Surrogate-model predictions

We ran ML-predicted HSE06 on the Ga_O-Lu_Ti complex in anatase TiO2 and found that its complex binding energy, Ga_O(+5) + Lu_Ti(-1) → Ga_O–Lu_Ti(+4) is 0.64 eV. When Si interstitial with charge +4 in ZnSe (zinc-blende) is calculated with surrogate r2SCAN, the migration barrier is 1.81 eV. When a complex of Sr at a Zr site and substitutional Ti on the Zr sublattice in HfZrO4 (Pc) (an ordered alloy) is calculated with ML-HSE06, the binding energy for E_F pinned at the conduction band's bottom is -0.5 eV. We ran estimated HSE06 on Al on the Ge sublattice and Nb at a site normally held by Ge side by side in rutile GeO2 (P42/mnm) and found that its binding energy (attraction positive) for Al_Ge(-1) + Nb_Ge(+1) → Al_Ge–Nb_Ge(0) is 0.5 eV. We ran surrogate HSE06 on fluorine at a silicon site paired with silicon substituting for carbon in 4H-SiC (P63mc) and found that its stabilization energy of the pair in F_Si(-1) + Si_C(0) → F_Si–Si_C(-1) is 2.81 eV. We ran surrogate r2SCAN on C-site Te with an adjacent C vacancy in TiC (Fm-3m) (rock-salt) and found that its migration energy is 5.49 eV. We ran ML-predicted HSE06 on C substituting for O and substitutional Be on the In site side by side in cubic In2O3 and found that its binding energy (attraction positive) for Be_In(-1) + C_O(+4) → Be_In–C_O(+3) is 3.05 eV. We ran ML-estimated HSE06 on the Nb-on-Hf substitution and one In atom in place of a host Hf atom side by side in monoclinic HfO2 (P21/c) (remark: shallow levels aren't counted) and found that its E(+1/0) − E_VBM is 0.35 eV. When the Sb_Si-Na_i pair in SiGe, ordered as zinc blende (the real alloy is random) is calculated with ML-HSE06, the binding energy with the Fermi level at mid-gap is -0.28 eV. When substitutional sulfur on the oxygen sublattice next to a fluorine atom at an interstitial site in β-Ga2O3 is calculated with ML-estimated HSE06, the energy gain upon S_O(+2) + F_i(-1) → S_O–F_i(+1) is 1.91 eV. When N on O's site next to Sr on Ga's site in crystalline InGaZnO4, with Ga and Zn ordered in rows is calculated with surrogate HSE06 (remark: shallow levels aren't counted), the energy of the +4/+3 transition above the valence band top is 0.9 eV. We ran ML-HSE06 on a V_O vacancy paired with an Al atom at an interstitial site in α-Al2O3 and found that its binding energy of the complex formed via v_O(0) + Al_i(+2) → v_O–Al_i(+2) is 2.67 eV. We ran estimated r2SCAN on the Li_Si–V_Si complex [+1] in Si (Fd-3m) (diamond-cubic) and found that its migration enthalpy is 1.28 eV. We ran estimated HSE06 on vacancy-mediated As_O (V_O partner) carrying total charge +3 in rhombohedral LiTaO3 and found that its migration energy is 2.34 eV. When As on O's site next to Cl on O's site in hexagonal La2O3 is calculated with ML-predicted HSE06, the binding energy (positive if they attract) (As_O(-1) + Cl_O(0) → As_O–Cl_O(-1)) is 0.47 eV. We ran estimated HSE06 on Ge on Zr's site next to Ni on Zr's site in monoclinic ZrO2 and found that its E_B (neutral) is 0.45 eV.